Estimates, from a fitted model

Columns: ML-estimated modulus of compression [GPa]; ML-estimated volume per atom [Å³ per atom]; ML-estimated melting point T_m [K]; ML-estimated rigidity [GPa]; ML-estimated Debye temperature [K]
As1 Gd1 O3 112 13.6 1466 46.8 350
Ca3 Mo3 N1 (space group Fd-3m) 87 21 1420 40.4 310
KLiTeH6O6 25.7 10.8 629 13.5 320
Cr1 Cs6 F12 19.9 23 720 7.5 160
Er2 In1 La1 S6 78 22 1634 33.2 270
Ir1 Re3 362 14.5 2968 215 420
BaCl2F8 15.3 16.7 357 6.6 170
As1 Ba4 Bi1 O8 69 18.2 1636 30.5 270
Pt0.096Pd0.864Te1.01As0.03 90 21 1097 23.0 200
YFe2SiC 149 13.5 1819 85 480
Al3 O3 Ta4 Tb2 164 15.8 2086 84 330
Ga2 Re1 153 16.0 1608 93 370
NdH2S0.6Se0.4O5F 62 11.7 885 24.0 350
NdLu3H12 83 9.5 1328 54 410
Bi2 Cr1 O6 (space group P42/mnm) 58 14.2 1130 30.2 270
Sn0.3Al0.7O2 221 9.9 1995 114 720
Rb2Ca(CO3)2 45.4 14.8 1180 23.4 340
Ba3 S5 Zr1 45.6 28 1962 26.7 250
Al1 Au2 V1 154 15.7 1375 35.9 190
Hf1 Nb1 Pd1 Ta1 173 17.8 1982 62 250
Co2 O4 Pt1 Zn1 213 10.4 1766 74 420
Dy0.8B1.2SrAl2O7 111 12.8 1917 50 490
Cs0.99Rb0.01Cl (space group Pm-3m) 18.1 35 898 9.6 170
H12 Ir2 K3 17.4 13.6 660 9.3 220
BPbIO2 (space group I4/mmm) 33.4 20 954 15.0 170
KYb3Cd6Sb8 41.4 29 1039 18.0 170
Ga2 Ge3 H1 In1 S7 26.8 23 825 16.2 230
Cd3 F10 K4 50 16.7 1139 20.9 310
Cl2 Ni5 O12 Se4 58 13.8 1219 34.3 360
TiGe1.9Ga0.1 119 16.0 1405 81 440
V1.1Se0.7Te1.3 40.8 23 1214 16.8 180
Au0.85Al0.15 150 16.5 1053 22.3 150